Task: estimate the ML-r2SCAN+U result for the (001) face of LaVO3 (lanthanum vanadium trioxide) (space group P-1).
Answer: predicted band gap at the surface 1.1 eV

Q: What does ML-DFT (r2SCAN) give for the (110) surface of Fr3SiF7 (space group P4/mbm)?
A: The predicted band gap at the surface is 5.2 eV.

Q: What does ML-DFT (r2SCAN) give for the (130) surface of CaZnTi2O6 (space group C2/c)?
A: The predicted band gap at the surface is 3.7 eV.

Task: estimate the ML-DFT (r2SCAN) result for the (001) face of Mg2V2O7(O2) (space group C2/c).
Answer: predicted band gap at the surface 1.9 eV

Q: What does ML-DFT (r2SCAN) give for SrAgTeF(210) surface (space group P4/nmm)?
A: The predicted band gap at the surface is 1.3 eV.

Q: What does ML-r2SCAN+rVV10 give for C3H8Cl5N2NaO2I(100) surface (space group P-1)?
A: The predicted band gap at the surface is 2.4 eV.

Task: estimate the ML-r2SCAN+rVV10 result for the (201) face of BaO (baria) (space group Pbcm).
Answer: predicted band gap at the surface 2.3 eV

Task: estimate the ML-r2SCAN+rVV10 result for K2Sn2S3(111) surface (space group I-43m).
Answer: predicted band gap at the surface 1.3 eV

Q: What does ML-DFT (r2SCAN) give for Al4GeO8(10-1) surface (space group C2/m)?
A: The predicted band gap at the surface is 3.6 eV.

Q: What does ML-r2SCAN+U give for NiGd2O4(001) surface (space group Imma)?
A: The predicted band gap at the surface is 2.3 eV.

Q: What does ML-DFT (r2SCAN) give for PdVO4(100) surface (space group I4_1md)?
A: The predicted band gap at the surface is 0.3 eV.

Task: estimate the ML-DFT (r2SCAN) result for EuPSe3(10-1) surface (space group P2_1/c).
Answer: predicted band gap at the surface 0.5 eV

Q: What does ML-DFT (r2SCAN) give for TiSnO4(110) surface (space group I4_1/a)?
A: The predicted band gap at the surface is 2.7 eV.

Task: estimate the ML-DFT (r2SCAN) result for Ba3Fe3N5(100) surface (space group P-1).
Answer: predicted band gap at the surface 0.4 eV

Task: estimate the ML-DFT (r2SCAN) result for Co3Nb6O11(0001) surface (space group P-3m1).
Answer: predicted band gap at the surface 0.2 eV

Task: estimate the ML-DFT (r2SCAN) result for the (101) face of nalipoite (NaLi2PO4).
Answer: predicted band gap at the surface 4.8 eV

Task: estimate the ML-DFT (r2SCAN) result for InRuO4Cl(20-1) surface (space group C2/m).
Answer: predicted band gap at the surface 0.9 eV

Q: What does ML-DFT (r2SCAN) give for the (130) surface of InYCuS3 (space group Cmcm)?
A: The predicted band gap at the surface is 1.1 eV.

Task: estimate the ML-r2SCAN+rVV10 result for AgCd2InSe4(010) surface (space group P-1).
Answer: predicted band gap at the surface 0.6 eV

Q: What does ML-r2SCAN+U give for Ti4MoWO12(113) surface (space group Amm2)?
A: The predicted band gap at the surface is 0.6 eV.

Task: estimate the ML-DFT (r2SCAN) result for InRuO4(001) surface (space group P2_1/c).
Answer: predicted band gap at the surface 0.5 eV

Q: What does ML-DFT (r2SCAN) give for GdPS(001) surface (space group Pnma)?
A: The predicted band gap at the surface is 0.5 eV.

Task: estimate the ML-DFT (r2SCAN) result for the (100) face of CaSb2O6 (calcium metaantimonate) (space group Pnma).
Answer: predicted band gap at the surface 1.9 eV

Task: estimate the ML-DFT (r2SCAN) result for Ca2Ga2CoAgSe7(010) surface (space group Pmn2_1).
Answer: predicted band gap at the surface 0.4 eV